| crystal | symmetry | system | functional | result |
|---|---|---|---|---|
| C16H13ClO2(001) surface | P1 | - | ML-r2SCAN | adsorption energy of S by r2SCAN 0.34 eV |
| Y4InS2 | Cmcm | (023) surface | an ML model of the study of adsorption in HSE06 (starting from r2SCAN+rVV10's structures) | adsorption energy of S by HSE06 -3.66 eV |
| HfZr8Co2 | P-1 | (11-3) surface | ML-RPBE | adsorption energy of C by RPBE 0.45 eV |
| La4NiSi5O18 | Pm | (105) surface | an ML model of the study of adsorption in HSE06 (starting from r2SCAN's structures) | adsorption energy of CO by HSE06 -1.01 eV |
| V4Cu3Te8(010) surface | Cm | - | an ML model of the study of adsorption in HSE06+D4 (starting from r2SCAN's structures) | adsorption energy of N by HSE06+D4 0.37 eV |
| SnTe5(100) surface | P2/m | - | ML-RPBE | adsorption energy of OH by RPBE 0.98 eV |
| Mg2ZnSi2HgAs4P2 | P-1 | (001) surface | ML-RPBE | adsorption energy of CO by RPBE -0.18 eV |
| Mg2TaCoGe15 | Amm2 | (001) surface | ML-RPBE | adsorption energy of CH3 by RPBE 0.56 eV |
| Nb2SrBa3O9(01-12) surface | P-3m1 | - | ML-RPBE | adsorption energy of H by RPBE 0.79 eV |
| Au4BaSi(110) surface | Cmmm | - | an ML model of the study of adsorption in HSE06+D4 (starting from r2SCAN's structures) | adsorption energy of H by HSE06+D4 -0.27 eV |
| Sb2SnSi(0001) surface | P6_3/mmc | - | ML-RPBE | adsorption energy of CO by RPBE 0.02 eV |
| ScAcCO | R-3m | (0001) surface | ML-r2SCAN | adsorption energy of H by r2SCAN -0.71 eV |
| Cd3AuK(010) surface | Cmcm | - | ML-RPBE | adsorption energy of HCOO by RPBE -1.48 eV |
| Nb2ScGe6(021) surface | Cmcm | - | an ML model of the study of adsorption in HSE06 (starting from r2SCAN's structures) | adsorption energy of OH by HSE06 -0.67 eV |
| In2Pt3(001) surface | Pmma | - | ML-RPBE | adsorption energy of OOH by RPBE 3.81 eV |
| iridium monosilicide(011) surface | Pnma | - | ML-RPBE | adsorption energy of COOH by RPBE -0.91 eV |
| strontium thioaluminate(001) surface | Fddd | - | an ML model of the study of adsorption in HSE06+D4 (starting from r2SCAN+rVV10's structures) | adsorption energy of CO by HSE06+D4 -0.35 eV |
| Nb2Ta2AlLiO12(201) surface | C2/m | - | an ML model of the study of adsorption in HSE06 (starting from r2SCAN's structures) | adsorption energy of S by HSE06 1.04 eV |
| Ni4Co4Ta5(102) surface | P4mm | - | ML-r2SCAN | adsorption energy of OH by r2SCAN -2.01 eV |
| GaZrNi2(10-11) surface | P6_3/mmc | - | ML-r2SCAN | adsorption energy of S by r2SCAN -3.09 eV |
| AlPb3Ni4(001) surface | Pmmn | - | ML-r2SCAN | adsorption energy of H by r2SCAN -0.41 eV |
| Ga3LiSb2S2(112) surface | P-4m2 | - | an ML model of the study of adsorption in HSE06+D4 (starting from r2SCAN's structures) | adsorption energy of S by HSE06+D4 -0.31 eV |
| NaSiTaO5 | Pnma | (101) surface | an ML model of the study of adsorption in HSE06+D4 (starting from r2SCAN's structures) | adsorption energy of H by HSE06+D4 0.35 eV |
| Co5Fe4(301) surface | I4/mmm | - | ML-RPBE | adsorption energy of Cl by RPBE -1.24 eV |